{"formula": "K6SO6", "sg": "R-3", "xc": "ML-DFT (r2SCAN)", "hole effective mass [m_0]": 16.4}
{"formula": "orthorhombic AgPtSbSe3", "sg": "P2_12_12_1, #19", "xc": "ML-r2SCAN+rVV10", "hole effective mass [m_0]": 0.92}